ML-r2SCAN+rVV10 predicts that C4H3KCl2O4 [C2/c] has a longitudinal sound speed of 3.7 km/s.
ML-r²SCAN predicts that BaIn3Ga3Cu [P3] has a longitudinal sound speed of 3.6 km/s.
ML-r²SCAN predicts that Hf8Ti6Mn2Nb3RuW4 [P4mm, tetragonal] has a longitudinal sound speed of 4.3 km/s.
ML-r²SCAN predicts that Y2MnPt9 [P4/mmm, tetragonal] has a longitudinal sound speed of 4.2 km/s.